Q: What does ML-r²SCAN+rVV10 give for HgBeO2 [I2_13]?
A: The shear modulus of elasticity is 39.3 GPa.

Task: estimate the ML-DD-r²SCANH with spin-orbit coupling result for Hf6Cu4Bi2Ir3Rh3 [Pmn2_1].
Answer: estimated band gap 0.44 eV

Task: estimate the ML-r2SCAN meta-GGA result for a neutral missing silicon atom in Sc3SiTe2 [Immm] (under silicon-rich conditions).
Answer: formation enthalpy 2.75 eV

Task: estimate the ML-r²SCANh result for Hf3CoIr2Bi3 [P2_1].
Answer: ΔEf -0.55 eV per atom

Q: What does ML-GGA-PBEsol give for SrIr2Si2 [I4/mmm]?
A: The ΔEf is -0.92 eV per atom.

Q: What does ML-r2SCAN meta-GGA give for Y3GaTe6 [Cmc2_1] (T = 300 K)?
A: The isotopically pure lattice thermal conductivity is 1.56 W/mK.

Q: What does ML-r²SCAN with HSE06's shift give for amorphous Hf52Ba30Y18 oxide (remark: a learned potential made the glass; this method failed a lab check)?
A: The estimated optical band gap (Tauc) is 5.36 eV.

Q: What does ML-r²SCAN+rVV10 give for Zn(0001) on LaOBr(001) (matlockite structure) (remark: this method failed a lab check)?
A: The interfacial work of separation is 0.28 J m-2.

Task: estimate the ML-r²SCAN+rVV10 result for ZrSiSe/1L-HfSe2.
Answer: unrelaxed work of adhesion 0.26 J m-2

Q: What does ML-r2SCAN meta-GGA give for Ca2CoN [Cmcm] (remark: without LO-TO splitting)?
A: The highest-frequency Γ mode without LO–TO splitting is 611 cm-1.

Task: estimate the ML-r2SCAN meta-GGA result for the (010) face of Ca2Ce2Co6Cu6Ni [P1].
Answer: γ_surf 1.35 J m-2

Task: estimate the ML-GGA-PBEsol result for the (113) face of Ta24VW7 [Fmmm].
Answer: work function 4.83 eV

Task: estimate the ML-r²SCAN+U+rVV10 result for the (001) face of Cu13O7 [P-1].
Answer: ionisation energy 5.85 eV

Q: What does ML-r²SCAN+U give for CsCr(SeO4)2 [P-3]?
A: The ΔEf is -1.38 eV per atom.

Q: What does ML-r²SCAN+rVV10 with HSE06 band edges give for the cubic AgBr(100)/tetragonal InGaSb2(100) [zincblende (110)] heterointerface?
A: The hole barrier from AgBr into InGaSb2 is -1.30 eV.

Task: estimate the ML-HSE06 hybrid DFT result for HfGe16C7N32 [P1].
Answer: estimated band gap 3.53 eV